rhombohedral ZnRh3La2(10-14) slab (#166) | ML-r2SCAN | adsorption energy of CO by r2SCAN: -2.66 eV
orthorhombic Ca4CoSi3Pt2Au8(001) slab (#38) | ML-RPBE | adsorption energy of O by RPBE: -0.03 eV
monoclinic Mo2Mn2CrLaSr2O12(001) slab (#4) | ML-r2SCAN | adsorption energy of H by r2SCAN: -0.45 eV
tetragonal SnZnBa(111) slab (#129) | ML-BEEF-vdW, on RPBE's structures | adsorption energy of H by BEEF-vdW: -0.17 eV